Estimates, from a fitted model

Columns: ML-estimated average atomic volume [Å³]; ML-estimated formation energy [eV atom⁻¹]; ML-estimated Debye temperature [K]
Ca12CdPt7, 25.6 -0.78 218
KAs3F16, 14.67 -2.34 194
Te2H6C2NO4F, 12.19 -0.79 229
CuNiF6, 11.18 -1.72 374
YbFe2Ti10, 17.10 -0.11 327
La5Pb3N9, 17.30 -0.87 298
Nd2Ti3Si4, 18.45 -0.80 447
PB5H11N3, 9.90 -0.38 346